Surrogate-model predictions

magnesium diboride (10-11)/lithium cobalt oxide (0001) by ML-estimated r2SCAN+rVV10 (remark: this method failed a lab check: work of separation) → work of separation 0.68 J/m²
nickel(II) sulfide (11-20)/SrPd2(100) by ML-estimated r2SCAN+rVV10 → work of separation 2.37 J/m²
Fm-3m InTe(110) on Pm-3m BaZrO3(110) by ML-estimated r2SCAN+rVV10 (remark: this method failed a lab check: work of separation) → work of separation 1.1 J/m²
I4/mcm Hf2Si(211) on Fm-3m Ca(100) by ML-estimated r2SCAN+rVV10 → work of separation 1.83 J/m²